## ordered Sn0.5Si0.5N (Pmc21)
ML-r2SCAN results
Tr(κL)/3 of the isotopically pure material at 300 K (BTE, r2SCAN functional): 30.7 W m⁻¹ K⁻¹

## Cs2K4MnTe4 (Ibam), at 300 K
ML-r2SCAN+rVV10 results
lattice thermal conductivity without isotope scattering: 0.61 W m⁻¹ K⁻¹

## LiZnInGeAs2S2 (P2)
ML-r2SCAN results
Tr(κL)/3 of the isotopically pure material at 300 K (BTE, r2SCAN functional): 9.4 W m⁻¹ K⁻¹

## Zn3(SbO4)2·4H2O (P-1), at 300 K
ML-r2SCAN results
lattice thermal conductivity without isotope scattering: 4.1 W m⁻¹ K⁻¹

## Ca2LaGaAuF11 (P-1), at 300 K
ML-r2SCAN+U results
lattice thermal conductivity without isotope scattering: 1.37 W m⁻¹ K⁻¹

## Na3Ac2In5Hg6Te16 (I-4), at 300 K
ML-r2SCAN+rVV10 results
lattice thermal conductivity without isotope scattering: 0.277 W m⁻¹ K⁻¹

## AlO(OH) (Pca21)
ML-r2SCAN results
Tr(κL)/3 of the isotopically pure material at 300 K (BTE, r2SCAN functional): 23.3 W m⁻¹ K⁻¹

## SrInGaF6 (P312)
ML-r2SCAN results
Tr(κL)/3 of the isotopically pure material at 300 K (BTE, r2SCAN functional): 0.75 W m⁻¹ K⁻¹

## Y2MgSe4 (Fd-3m)
ML-r2SCAN+rVV10 results
Tr(κL)/3 of the isotopically pure material at 300 K (BTE, r2SCAN functional): 5.8 W m⁻¹ K⁻¹

## BaU2O6 (Pbcn), at 300 K
ML-r2SCAN+U results
lattice thermal conductivity without isotope scattering: 3.12 W m⁻¹ K⁻¹

## MgNi2(LaO3)2 (R3), at 300 K
ML-r2SCAN+U results
lattice thermal conductivity without isotope scattering: 3.09 W m⁻¹ K⁻¹

## Rb2NaVSiHgS7 (Fddd), at 300 K
ML-r2SCAN+rVV10 results
lattice thermal conductivity without isotope scattering: 0.40 W m⁻¹ K⁻¹

## BeMoO4 (P-43m), at 300 K
ML-r2SCAN results
lattice thermal conductivity without isotope scattering: 4.0 W m⁻¹ K⁻¹

## CaRuCl6 (C2/c), at 300 K
ML-r2SCAN+rVV10 results
lattice thermal conductivity without isotope scattering: 1.07 W m⁻¹ K⁻¹

## ZnGaTiN3 (P21), temperature: 300
ML-r2SCAN results
Tr(κL)/3 of the isotopically pure material at 300 K (BTE, r2SCAN functional): 38 W m⁻¹ K⁻¹

## In3Ag5Ge5Bi2S15 (Cmcm), at 300 K
ML-r2SCAN results
lattice thermal conductivity without isotope scattering: 0.63 W m⁻¹ K⁻¹